# Neural-network predictions for materials that may not exist

Crystal  Functional  Remark  Work of separation [J/m²]
Cmcm ZrSi2(010) on Pa-3 PdAs2(100)  ML-r²SCAN+rVV10  this method failed a lab check  2.45
tetragonal Sr2TiO4(001)/orthorhombic ZrGe2(010) interface  ML-r²SCAN+rVV10  this method failed a lab check  1.58
cubic TaN(100)/cubic RuSi(100) interface  ML-r²SCAN+rVV10  this method failed a lab check  3.13
cubic Ge(100)/tetragonal MgSiAs2(001) interface  ML-r²SCAN+rVV10  this method failed a lab check  1.56
cubic CdSe(100)/hexagonal ZnO(10-10) interface  ML-r²SCAN+rVV10  this method failed a lab check  0.97
P-6m2 MoP(10-10) on Fm-3m UN2(110)  ML-r²SCAN+rVV10  this method failed a lab check  2.08
cubic LiH(100)/rhombohedral La4Ti3O12(0001) interface  ML-r²SCAN+rVV10  this method failed a lab check  0.81
tetragonal IrO2(100)/orthorhombic Bi2S3(100) interface  ML-r²SCAN+rVV10  this method failed a lab check  1.26
tetragonal Ba2ZnN2(001)/hexagonal MoSe2(0001) interface  ML-r²SCAN+rVV10  this method failed a lab check  0.62
hexagonal CdBr2(0001) [4H polytype]/hexagonal ZrTe(10-11) interface  ML-r²SCAN+rVV10  this method failed a lab check  0.82
monoclinic HfZrO4(001) [ferroelectric hafnia (100)]/rhombohedral LiPb(01-12) interface  ML-r²SCAN+rVV10  this method failed a lab check  1.16
cubic Mo(110)/cubic Mo(100) interface  ML-r²SCAN+rVV10  this method failed a lab check  5.40
rhombohedral MgB9N(0001)/trigonal ZrSe2(0001) interface  ML-r²SCAN+rVV10  this method failed a lab check  0.65
C2221 Y3TaO7(110) on F-43m SiC(110)  ML-r²SCAN+rVV10  this method failed a lab check  2.34
orthorhombic Rb2S5(001)/trigonal CaZn2As2(10-11) interface  ML-r²SCAN+rVV10  this method failed a lab check  0.40
cubic BaF2(110)/tetragonal IrO2(101) interface  ML-r²SCAN+rVV10  this method failed a lab check  0.92